formula & symmetry & case & method & remark & result \\
\hline
AuBa electrode on a-HfO$_{2}$, with 4.5 interfacial O atoms per nm² & - & - & ML-r²SCAN & a learned potential made the glass & work of adhesion W$_{ad}$ for rigid separation 2.7 J/m2 \\
Ni$_{4}$Mg$_{3}$Ge$_{7}$ & P4mm & - & ML-r²SCAN & - & bulk modulus B 99 GPa \\
Os(0001)/TiO$_{2}$(101) (rutile structure) interface & - & - & ML-r2SCAN+rVV10 with HSE06 band edges & - & n-SBH 0.8 eV \\
Ti$_{3}$Pd$_{5}$ in contact with O-terminated diamond(001) & - & - & ML-r2SCAN with HSE06 band edges & this method failed a lab check & n-SBH 2.8 eV \\
In(001)/1L-WS$_{2}$ & - & - & ML-r2SCAN+rVV10 & - & work of adhesion W$_{adh}$ for rigid separation 0.4 J/m2 \\
strontium monoxide (SrO) & Fm$\bar{3}$m & (210) slab, from the bulk band edges & ML-r²SCAN & - & ionization energy 3.9 eV \\
C$_{9}$H$_{13}$N$_{3}$O$_{4}$ & P$\bar{1}$ & - & ML-r2SCAN+rVV10 & - & electron effective mass 7 m_e \\
Nb2O5 & Fdd2 & (101) surface, from the bulk band edges & ML-r²SCAN & - & ionization energy 7.8 eV \\
AgNb electrode on a-HfO$_{2}$ & - & - & ML-r²SCAN & a learned potential made the glass & work of adhesion W$_{ad}$ for rigid separation 0.8 J/m2 \\
RbSrSF & P4/nmm & - & ML-HSEsol & - & enthalpy of formation -2.6 eV atom⁻¹ \\
interface of In$_{0.625}$Ga$_{0.375}$As$_{0.9375}$P$_{0.0625}$ with AlSb$_{0.0625}$As$_{0.9375}$, (001) orientation, at the in-plane lattice constant of InP & - & - & ML-HSE06 + SOC & this method failed a lab check & CBM of AlAs$_{0.9375}$Sb$_{0.0625}$ relative to In$_{0.625}$Ga$_{0.375}$As$_{0.9375}$P$_{0.0625}$ 0.7 eV \\
Sc4CuBi intermetallic & P-3c1, trigonal & - & ML-r²SCAN & - & plasma frequency 1.9 eV \\
amorphous Sn80Zn12Mg8 oxide & - & - & ML-r2SCAN+rVV10 & a learned potential made the glass & E$_{form}$ -1.8 eV atom⁻¹ \\
calcium dibromide (CaBr$_{2}$) & Fm$\bar{3}$m & V$_{Br}$[0] defect, Br-rich & ML-r²SCAN & - & E$_{f}$ 4.3 eV \\
interface of InP$_{0.5625}$As$_{0.4375}$ with Ga$_{0.0625}$In$_{0.9375}$P, (110) orientation, at the in-plane lattice constant of In$_{0.9375}$Ga$_{0.0625}$P & - & - & ML-HSE06 + SOC & this method failed a lab check & CBM of In$_{0.9375}$Ga$_{0.0625}$P relative to InAs$_{0.4375}$P$_{0.5625}$ 0.1 eV \\
TaS$_{2}$/1L-MoS$_{2}$ & - & - & ML-r2SCAN+rVV10 & - & work of adhesion W$_{adh}$ for rigid separation 0.3 J/m2 \\
Ta$_{2}$Ni in contact with CdSe(0001) & - & - & ML-r2SCAN with HSE06 band edges & this method failed a lab check & n-SBH -0.4 eV \\
Sr3Mg9Ni8O32 & Cmce & at 300 K & ML-r2SCAN+U & - & monoisotopic lattice thermal conductivity 5 W m-1 K-1 \\
H$_{57}$C$_{17}$Ta$_{16}$O$_{10}$ glass (density 1.895 g/cm³) & - & - & ML-r²SCAN & a learned potential made the glass & static dielectric constant ε$_{0}$ 10 \\
Ba$_{2}$Ge$_{2}$As$_{3}$P & C2 & - & ML-r2SCAN+rVV10 & - & enthalpy of formation -0.7 eV atom⁻¹ \\
tetragonal RbN$_{3}$(100) deposited on hexagonal Zr$_{3}$Al$_{3}$C$_{5}$(0001) & - & - & ML-r2SCAN+rVV10 & this method failed a lab check & W$_{sep}$ 1.0 J/m2 \\
MoIr$_{3}$ in contact with 3C-SiC(110) & - & - & ML-r2SCAN with HSE06 band edges & this method failed a lab check & n-SBH 0.7 eV \\
Sc$_{2}$SiSe & I4$_{1}$/amd & - & ML-r²SCAN & - & predicted band gap E$_{g}$ 0.0 eV \\
stack with a mixed oxide of thorium (75%) and gallium (25%) between amorphous SiO$_{2}$ and amorphous HfO$_{2}$ & - & - & ML-r²SCAN & a learned potential made the glass; this method failed a lab check; the HfO2 is largely crystalline & threshold voltage shift -0.29 V \\
68.4SiO$_{2}$–19.7B$_{2}$O$_{3}$–11.8Nb$_{2}$O$_{5}$ glass (mol%) & - & - & ML-r²SCAN & a learned potential made the glass & static dielectric constant ε$_{0}$ 5.2 \\
27.6In$_{2}$O$_{3}$–50.7ZnO–21.6Ga$_{2}$O$_{3}$ glass (mol%) & - & - & ML-r²SCAN & a learned potential made the glass & static dielectric constant ε$_{0}$ 14 \\
Ga4GeP2Te & I-42m & Cl on Te's site, in the growth that favours it most & ML-r2SCAN+rVV10 with HSE06 band edges & further charges may be stable & midgap formation energy 0.9 eV \\
Ba$_{2}$CdB$_{2}$O$_{6}$ & C2/m & - & ML-r²SCAN & - & shear modulus of elasticity 36 GPa \\
NbSr$_{2}$N$_{3}$ & C2/c & - & ML-r²SCAN & - & predicted band gap E$_{g}$ 2.6 eV \\
crystalline MoTiC$_{2}$ electrode on a-HfSiO$_{4}$, with 7 interfacial O atoms per nm² & - & - & ML-r²SCAN & a learned potential made the glass & work of adhesion W$_{ad}$ for rigid separation 1.6 J/m2 \\
BaSb$_{10}$O$_{10}$S$_{6}$ & C2/c & - & ML-r²SCAN & - & shear modulus of elasticity 14 GPa \\
Tl$_{3}$Na$_{6}$K$_{3}$N$_{4}$O$_{16}$ & P$\bar{1}$ & - & ML-r²SCAN & - & predicted band gap E$_{g}$ 2.8 eV \\